1. NiZnSrO₃ (Pmmm): ML-r2SCAN+U+rVV10 estimated band gap Eg 1.47 eV
2. U₃K₂Se₄O₁₈ (100) (P1̄): an ML model of the study of adsorption in HSE06+D4 (starting from r2SCAN's structures) E_ads(H) from HSE06+D4 -0.33 eV
3. Lu₂CI₂ (R3̄m): ML-HSE06+D3 estimated band gap Eg 1.07 eV
4. cubic SrPd₂(110) deposited on cubic AlP(110): ML-r2SCAN+rVV10 with HSE06 band edges (remark: this method failed a lab check) ΦBn 0.85 eV
5. Sr₂HAsO₆ (P1): ML-DFT (r2SCAN) enthalpy of formation -2.23 eV per atom
6. cubic Na(100) deposited on tetragonal SrMoO₄(001): ML-r2SCAN+rVV10 with HSE06 band edges (remark: this method failed a lab check) ΦBn 0.28 eV
7. V₂Mg₂O₇ (C2/m): ML-hybrid DFT (HSE06) estimated band gap Eg 4.14 eV
8. Ta₈PbO₂₁ (100) (P2/c): ML-DFT (r2SCAN) surface energy 0.78 J/m2
9. ReWSi₄ (171) (Cmmm): ML-DFT (PBEsol) surface energy 2.31 J/m2
10. monolayer ZrS3 on Pd(100): ML-r2SCAN+rVV10 unrelaxed work of adhesion 2.33 J/m2
11. zirconium yttrium oxynitride glass (Zr₀.₆₁Y₀.₃₉O₁.₂₂₅N₀.₃₈₇): ML-r2SCAN with HSE06's shift (remark: a learned potential made the glass; this method failed a lab check) estimated Tauc optical gap 3.57 eV
12. S₁₄H₁₄Cl₂CuN₂O₂ (P1̄): ML-hybrid DFT (HSE06) estimated band gap Eg 2.69 eV
13. Fm-3m Cu(110) on P43212 Cu2S(100): ML-r2SCAN+rVV10 with HSE06 band edges (remark: this method failed a lab check) ΦBn 0.64 eV
14. film of MgIn on AlGaN₂(0001̄): ML-r2SCAN with HSE06 band edges (remark: this method failed a lab check) ΦBn 1.44 eV
15. non-crystalline Ti₀.₇₆Ta₀.₁₃Si₀.₀₇Cu₀.₀₄: ML-DFT (r2SCAN) (remark: a learned potential made the glass) mass per unit volume 6.33 g cm⁻³
16. TiGaInO₅ (P2₁/c), calculated at 300 K: ML-DFT (r2SCAN) lattice thermal conductivity κl in the absence of isotopic disorder 6.4 W/m·K
17. ordered In₀.₅Al₀.₅N (I4̄2d), antisite N on the In sublattice (N(In)): ML-hybrid DFT (HSE06) (remark: further charges may be stable) (0/−) charge transition level above the VBM 2.24 eV
18. film of Ni₂In₃ on c-BN(001): ML-r2SCAN with HSE06 band edges (remark: this method failed a lab check) ΦBn 3.18 eV
19. largely disordered CuIn on top of a-HfO₂, interfacial oxygen 2 nm⁻²: ML-DFT (r2SCAN) (remark: a learned potential made the glass) unrelaxed W_sep 1.71 J/m2
20. Ga₂Mg₃Te₆ (R3): ML-DFT (r2SCAN) high-frequency dielectric constant ε∞ 6.52
21. film of AuAl₂ on Ge(001): ML-r2SCAN with HSE06 band edges (remark: this method failed a lab check) ΦBn 0.67 eV
22. cubic VIr₃(110) deposited on cubic BaF₂(111): ML-r2SCAN+rVV10 with HSE06 band edges (remark: this method failed a lab check) ΦBn 2.67 eV
23. Mg₃Ba₂O₄Cl₂ (211) (I4/mmm), from the bulk band edges: ML-hybrid DFT (HSE06) ionization energy 5.21 eV
24. Te₀.₈₂Al₀.₁₂As₀.₀₆ glass: an ML model of a learned potential density (d) 5.42 g cm⁻³